Cs3Be3Sb5As6 (P-1, #2)
functional: ML-r²SCAN+rVV10
remark: without LO-TO splitting
highest-frequency Γ mode without LO–TO splitting: 529 1/cm

Dy(SeO3)I (Pnma, #62)
functional: ML-r2SCAN
remark: without LO-TO splitting
highest-frequency Γ mode without LO–TO splitting: 847 1/cm

EuNi3GaO8 (C2/m, #12)
functional: ML-r²SCAN+U
remark: without LO-TO splitting
highest-frequency Γ mode without LO–TO splitting: 667 1/cm

Na2Mg3Ge2S8 (C2, #5)
functional: ML-r²SCAN+rVV10
remark: without LO-TO splitting
highest-frequency Γ mode without LO–TO splitting: 424 1/cm

K6Tl2Sb3 (C2/c, #15)
functional: ML-r2SCAN
remark: without LO-TO splitting
highest-frequency Γ mode without LO–TO splitting: 163 1/cm

Sr3In2 (Pmma, #51)
functional: ML-r2SCAN
remark: without LO-TO splitting
highest-frequency Γ mode without LO–TO splitting: 141 1/cm

Ag2SnSeS2 (Cmc21, #36)
functional: ML-HSE06
remark: without LO-TO splitting
highest-frequency Γ mode without LO–TO splitting: 356 1/cm

Cu8Hg4Ge3SbTe8S8 (P3m1, #156)
functional: ML-r²SCAN+rVV10
remark: without LO-TO splitting
highest-frequency Γ mode without LO–TO splitting: 348 1/cm

Ba2(TeO2)(TeO3) (Pm, #6)
functional: ML-r2SCAN
remark: without LO-TO splitting
highest-frequency Γ mode without LO–TO splitting: 713 1/cm

Mg11Ti9BiN4 (P3m1, #156)
functional: ML-r2SCAN
remark: without LO-TO splitting
highest-frequency Γ mode without LO–TO splitting: 558 1/cm

HfTe4Pb3O15 (Pmc21, #26)
functional: ML-r²SCAN+rVV10
remark: without LO-TO splitting
highest-frequency Γ mode without LO–TO splitting: 818 1/cm

Ca2O3 (R-3c, #167)
functional: ML-r2SCAN
remark: without LO-TO splitting
highest-frequency Γ mode without LO–TO splitting: 701 1/cm

La2Y4MoO12 (R-3, #148)
functional: ML-r2SCAN
remark: without LO-TO splitting
highest-frequency Γ mode without LO–TO splitting: 713 1/cm

Bi2Te2S (R-3m, #166)
functional: ML-HSE06+D3
remark: without LO-TO splitting
highest-frequency Γ mode without LO–TO splitting: 207 1/cm

KLiThSc6S18 (C222, #21)
functional: ML-r²SCAN+rVV10
remark: without LO-TO splitting
highest-frequency Γ mode without LO–TO splitting: 517 1/cm

H16C15N2O2 (P1, #1)
functional: ML-r²SCAN+rVV10
remark: without LO-TO splitting
highest-frequency Γ mode without LO–TO splitting: 3334 1/cm